A fitted model's guesses for real and hypothetical materials (not calculations):

[ML-r²SCAN] film of Nb₃In on amorphous Al₂O₃ (remark: a learned potential made the glass; this method failed a lab check): effective work function = 4.01 eV
[ML-r²SCAN with HSE06's shift] amorphous B45Si34P21 oxide (remark: a learned potential made the glass; this method failed a lab check): predicted Tauc gap = 7.82 eV
[ML-r²SCAN+rVV10 with HSE06 band edges] Ga(010)/quartz-type GeO₂(0001): electron barrier = 0.55 eV
[ML-r²SCAN] monoclinic yttrium aluminum iridium oxide (Y₂AlIrO₆) (space group No. 14), neutral O vacancy (V_O), O-rich regime: formation energy = 4.54 eV
[ML-r²SCAN+rVV10 with HSE06 band edges] CuAlSe₂(101)/Ca₄Sb₂O(001) heterointerface: valence offset (film less substrate) = -1.11 eV
[ML-r²SCAN] rhombohedral magnesium cobalt arsenide (Mg₃Co₄As) (space group No. 166): predicted band gap = 0.00 eV
[ML-r²SCAN] amorphous SiO2/HfO2 with an oxide layer of 75% Sc and 25% Nd (remark: a learned potential made the glass; this method failed a lab check; the HfO2 is largely crystalline): threshold shift = -0.256 V
[ML-r²SCAN] tetragonal ordered Mg₀.₂₅Cd₀.₅Zn₀.₂₅Te (space group No. 82): mean lattice thermal conductivity with one isotope of each element at 300 K by the Boltzmann equation in r2SCAN = 5.2 W/(m K)
[ML-r²SCAN] a-SiO₂/(La,Ta)Ox/a-HfO₂ (La:Ta = 50:50 in the interlayer) (remark: a learned potential made the glass; this method failed a lab check; the HfO2 is largely crystalline): threshold shift = -0.363 V
[ML-r²SCAN+rVV10] non-crystalline zinc aluminum tin oxide (Zn₀.₄₆Al₀.₃₂Sn₀.₂₂O₁.₃₈) (remark: a learned potential made the glass): formation energy = -2.16 eV/atom
[ML-r²SCANh] orthorhombic Zn₂Si₃O₈ (space group No. 31): electronic permittivity = 2.70
[ML-r²SCAN] triclinic Li₆Ge₂O₇ (space group No. 2), (001) slab: surface energy = 0.59 J/m2
[ML-HSE06 + SOC] InAlAs (In content 12.5%)/CdS₀.₆₈₇₅Se₀.₂₅Te₀.₀₆₂₅, (001) orientation, at the in-plane lattice constant of InP (remark: this method failed a lab check): hole barrier from the first layer into the second = 0.69 eV
[ML-r²SCAN] orthorhombic samarium cobalt germanide (SmCoGe₂) (space group No. 63), samarium–germanium anti-site defect pair, charge: 0: energy to exchange two nearby atoms = 3.54 eV
[ML-r²SCAN] non-crystalline magnesium tin zinc indium oxide (Mg₀.₃Sn₀.₂₆Zn₀.₂₃In₀.₂₁O₁.₃₆₅) (remark: a learned potential made the glass): static dielectric constant = 13.8
[ML-r²SCAN+rVV10] non-crystalline titanium calcium silicon oxide (Ti₀.₆₅Ca₀.₂Si₀.₁₅O₁.₈) (remark: a learned potential made the glass): Young's modulus = 99 GPa
[ML-r²SCAN with HSE06 band edges] cubic yttrium oxide (Y₂O₃) (space group No. 206), Li at an interstitial site (Liᵢ), at the chemical potential limit most favorable to the defect (remark: further charges may be stable): formation energy with Fermi level in mid gap = -0.98 eV
[ML-r²SCAN] trigonal ordered Sr₀.₅Ba₀.₅AuSb (space group No. 164): shear modulus = 30.1 GPa
[ML-r²SCAN] tetragonal IrCo₆Ga₈Mn₂Zr₄ (space group No. 139): plasma frequency = 2.32 eV
[ML-HSE06] Pt2ZnTe (space group R3m): predicted band gap = 0.00 eV
[ML-r²SCAN] triclinic Ag₂SrGeSeS₃ (space group No. 1): hole mass = 0.42 m_e
[ML-r²SCAN] tetragonal intermetallic SrRu₃In₄ (space group No. 123): plasma frequency = 3.22 eV
[ML-r²SCAN] film of crystalline TaTi on amorphous SiO₂ (remark: a learned potential made the glass; this method failed a lab check): effective work function = 3.89 eV
[an ML model of a dielectric-dependent hybrid + SOC] KNbO₃/KTa₀.₂₅Nb₀.₇₅O₃, (001) orientation, at the in-plane lattice constant of GdScO₃ (remark: this method failed a lab check): electron barrier from the first layer into the second = 0.07 eV